These calculated values have been blurred a little, so none is exact

- diamond (C), nearest-neighbor As(C)–S(C) pair: approximate HSE06 (remark: As_C–S_C(+3) may not be converged) transition level ε(3+/2+) measured from the VBM 0.76 eV
- AlN, nearest-neighbor Ga(Al)–Li(Al) pair: approximate HSE06 transition level ε(0/−) measured from the VBM 1.19 eV
- bixbyite In2O3 (space group No. 206), nearest-neighbor Sn(In)–Vac(In) pair: approximate HSE06 (remark: the host may rearrange around Sn_In–v_In(+2); the host may rearrange around Sn_In–v_In(+1)) transition level ε(2+/+) measured from the VBM 0.75 eV